Values estimated by a neural network for known or invented materials (not simulated directly):

With ML-HSE06+D3, we obtain for RhPoBr (space group No. 160) (remark: without LO-TO splitting) a top optical phonon of 221 cm-1.

With ML-DFT-r2SCAN, we obtain for La<sub>8</sub>Ir<sub>7</sub> (space group No. 164) a bulk modulus of 85 GPa.

With ML-DFT (LDA), we obtain for the (10-14) La<sub>2</sub>U<sub>3</sub>Al<sub>5</sub>Fe<sub>3</sub>Mo<sub>2</sub> surface (space group No. 160) a work function of 3.62 eV.

With ML-DFT-HSE06, we obtain for C<sub>17</sub>H<sub>13</sub>NO<sub>5</sub> (space group No. 2) an electronic permittivity of 3.04.

With ML-r²SCAN and r²SCAN+rVV10, we obtain for Ca2SBr2 (space group Pnma) an electronic permittivity of 3.77.

Calculations on the (001) HfTa<sub>3</sub>Ga<sub>4</sub>Co<sub>4</sub> surface (space group No. 2) with ML-DFT-r2SCAN yield a work function of 4.25 eV.

Calculations on Ni<sub>3</sub>InCaSe<sub>2</sub> (space group No. 12) with ML-DFT-r2SCAN yield an estimated band gap of 0.00 eV.

Calculations on Na<sub>8</sub>(NO<sub>2</sub>)(N<sub>3</sub>)<sub>7</sub> (space group No. 25) with ML-DFT-r2SCAN yield a shear modulus of 12.0 GPa.